## TlSr₃Ir₆O₁₉ in R3, v_O[0] defect, O-rich
ML-r2SCAN results
formation energy: 0.68 eV

## MgAg₄Au₄(001) surface in I4/mmm
ML-r2SCAN results
surface energy: 0.99 J/m2

## BaₓSr₁₋ₓZrO₃ (x = 0.5)–BaSnO₃ heterointerface, pseudomorphic on K₀.₅Ag₀.₅Ta₀.₂₅Nb₀.₇₅O₃(001)
an ML model of a dielectric-dependent hybrid + spin-orbit coupling results
remark: this method failed a lab check
hole barrier from the first layer into the second: 0.23 eV

## Au3Al4 in Cmmm, (010) surface
ML-r2SCAN results
work function: 4.60 eV

## La₂O₂(SeO₄) in C2, O_Se + Se_O antisite pair, charge: 0
ML-r2SCAN results
energy to exchange two nearby atoms: 8.65 eV

## Cu(001)/TiC(001) stack
ML-r2SCAN+rVV10 results
remark: this method failed a lab check
work of separation: 2.58 J/m²

## AgMg₂GaS₄ in I-42m, Sr_Ag defect
ML-r2SCAN with HSE06 band edges results
remark: further charges may be stable
transition level above valence band (+1/0): 3.21 eV

## Rb4SiO4 in P21/c
ML-r2SCAN results
remark: without LO-TO splitting
highest zone-center phonon: 888 cm-1

## Ba₄Zn₃(100) surface in I-43d
an ML model of the study of adsorption in HSE06+D4 (starting from r2SCAN's structures) results
adsorption energy of CO by HSE06+D4: -1.40 eV

## FeAsS₄(110) surface in P-1, from the bulk band edges
ML-r2SCAN+rVV10 results
ionization potential: 6.27 eV

## Mn2CoGe3 in Cmmm
ML-r2SCAN results
bulk modulus: 107 GPa

## Cd₂SbI(012) surface in Pna2₁
ML-r2SCAN results
surface energy: 0.19 J/m2

## Pb₄Sn₂Sb₂O₁₃ in C2/c, Na_Pb defect
an ML model of the study of a defect (r2SCAN, against HSE06's band edges) results
remark: further charges may be stable
defect's formation energy in mid-gap, under the growth that favours it: 0.45 eV

## In₀.₅Al₀.₁₈₇₅Ga₀.₃₁₂₅As–InₓGa₁₋ₓAs (x = 0.6875) heterointerface, pseudomorphic on GaAs₀.₃₇₅Sb₀.₆₂₅(110)
ML-HSE06 + spin-orbit coupling results
remark: this method failed a lab check
electron barrier from the first layer into the second: -0.20 eV

## a-Li₂O-SiO₂-Y₂O₃ (36.1 mol% SiO₂ and 3.3 mol% Y₂O₃, balance Li₂O)
ML-r2SCAN results
remark: a learned potential made the glass
static dielectric constant: 7.9

## SrSc2TiS6 in P-31m, Ti migration by the vacancy mechanism, charge: 2, path: the easiest
ML-HSE06 on a learned potential's paths results
migration barrier: 1.42 eV

## MnZrVSe4 in Cm, at 300 K
ML-r2SCAN results
isotopically pure lattice thermal conductivity: 2.55 W/(m K)

## a-Te₅₅Ge₂₁Sb₁₂Se₁₂
ML-r2SCAN+rVV10 results
remark: a learned potential made the glass
Young's modulus: 20.1 GPa

## Tm₂Mn₄Si₅Ge in P4/mnc
ML-PBEsol results
resistivity at 300 K: 107 μΩ cm

## P42/mnm FeGa3(111) on P-4m2 AlGaAs2(001) [zincblende (100)]
ML-r2SCAN+rVV10 with HSE06 band edges results
valence offset (film less substrate): 0.19 eV

## Sr5Cr3O12Cl in P63
ML-HSE06 results
estimated band gap: 2.34 eV

## La₄Ni₄Sn₄As₄PdPt₃ in P4/nmm
ML-r2SCAN results
shear modulus: 42.7 GPa

## InₓAl₁₋ₓSb (x = 0.5)–In₀.₉₃₇₅Al₀.₀₆₂₅As₀.₂₅P₀.₇₅ heterointerface, pseudomorphic on InP(001)
ML-HSE06 + spin-orbit coupling results
remark: this method failed a lab check
electron barrier from the first layer into the second: -0.54 eV

## Sc₃CoC₄/Ge(001) metal-semiconductor junction
ML-r2SCAN results
interface energy: 0.11 J/m²